These calculated values have been blurred a little, so none is exact

formula & space group & case & method & remark & result \\
\hline
corundum aluminium oxide & R-3c, rhombohedral & interstitial zirconium (Zr$_{i}$) diffusion, +4 charge state & approximate DFT (r2SCAN) & 2 of the search's elastic bands or relaxations gave no result, which could hide a lower path & migration barrier (in all three dimensions) 4.69 eV \\
HfZrO$_{4}$ (hafnium zirconate) & Pc, monoclinic & zirconium-site aluminum adjacent to hafnium-site tantalum (AlZr–TaHf), alloy with ordered site occupancy & approximate hybrid DFT (HSE06) & some electrons of Al_Zr–Ta_Hf(-4) may be the host's own; some electrons of Al_Zr–Ta_Hf(-5) may be the host's own; Al_Zr–Ta_Hf(-5) may not be converged & transition level above valence band (-4/-5) 5.23 eV \\
zincblende boron nitride & F-43m, cubic & interstitial chromium (Cr$_{i}$) diffusion, +2 charge state, unpaired electrons: 2 & approximate DFT (r2SCAN) & - & migration barrier (in all three dimensions) 2.24 eV \\
Ru (elemental ruthenium) & - & vacancy-mediated magnesium diffusion on the ruthenium sublattice & approximate DFT (r2SCAN) & - & migration barrier (in all three dimensions) 2.46 eV \\
AlN (aluminium nitride) & - & aluminum-site lithium (LiAl) & approximate hybrid DFT (HSE06) & - & transition level above valence band (-1/-2) 1.57 eV \\
monoclinic hafnium dioxide & P2$_{1}$/c, monoclinic & interstitial tantalum (Ta$_{i}$) diffusion, +5 charge state & approximate DFT (r2SCAN) & - & migration barrier (along [1 0 1]) 2.51 eV \\
bulk 2H-tungsten(IV) sulfide & P6$_{3}$/mmc, hexagonal & interstitial hafnium (Hf$_{i}$) diffusion, neutral & approximate DFT (r2SCAN) & In r2SCAN a form with the displaced host atom further from the guest, or the host further rearranged, lies up to 0.2 eV below the lowest compact form; If the spin changes on the way, to 2 unpaired electrons, the barrier in r2SCAN could be as low as 0.64 eV; If the spin changes on the way, to 2 unpaired electrons, the barrier in HSE06 could be as low as 0.69 eV & migration barrier (within the (0 0 1) plane) 0.81 eV \\
zircon-type ZrSiO$_{4}$ & I4$_{1}$/amd, tetragonal & interstitial aluminum (Al$_{i}$) diffusion, +3 charge state & approximate hybrid DFT (HSE06) & - & migration barrier (along [0 0 1]) 0.42 eV \\